Estimated by a model fitted to DFT

ML-r2SCAN+rVV10 predicts that tetragonal titanium hydride (101) on tetragonal Zr$_2$Ni(110) has an ideal work of separation (W$_{sep}$) of 2.7 J/m². ML-r2SCAN+rVV10 predicts that orthorhombic iridium monosilicide (010) on rhombohedral antimony triiodide (0001) (remark: this method failed a lab check: work of separation) has an ideal work of separation (W$_{sep}$) of 0.6 J/m². ML-r2SCAN+rVV10 gives Au(111) on TiC(110) (rock salt structure) (remark: this method has passed no lab check, and failed one on pairs that react) a separation work of 2.9 J/m². ML-r2SCAN+rVV10 predicts that Fm-3m CdF2(111) on R3m MoS2(0001) has an ideal work of separation (W$_{sep}$) of 0.3 J/m². ML-r2SCAN+rVV10 gives hexagonal dihafnium sulfide (10$\bar{1}$2) on chalcopyrite magnesium germanium arsenide (110) (remark: this method failed a lab check: work of separation) an ideal work of separation (W$_{sep}$) of 2.7 J/m². ML-r2SCAN+rVV10 predicts that rhombohedral NaTmS$_2$(0001) on cubic zinc selenide (111)A has an ideal work of separation (W$_{sep}$) of 0.6 J/m². ML-r2SCAN+rVV10 gives cubic FeNi$_3$(100) on cubic barium oxide (100) (remark: this method failed a lab check: work of separation) an ideal work of separation (W$_{sep}$) of 0.7 J/m². ML-r2SCAN+rVV10 predicts that cuprite cuprous oxide (110) on cubic cadmium selenide (110) has an ideal work of separation (W$_{sep}$) of 1.2 J/m². ML-r2SCAN+rVV10 gives Pm-3m ZrRu(100) on I4/mcm Zr2Si(101) an ideal work of separation (W$_{sep}$) of 4.7 J/m². ML-r2SCAN+rVV10 gives orthorhombic molybdenum diphosphide (111) on tetragonal molybdenum disilicide (110) an ideal work of separation (W$_{sep}$) of 3 J/m². ML-r2SCAN+rVV10 gives hexagonal nickel arsenide (10$\bar{1}$0) on cubic rubidium calcium fluoride (110) (remark: this method failed a lab check: work of separation) an ideal work of separation (W$_{sep}$) of 0.4 J/m². ML-r2SCAN+rVV10 gives ε-Cu$_{15}$Si$_4$(110) on cubic FeCo(110) an ideal work of separation (W$_{sep}$) of 3.6 J/m².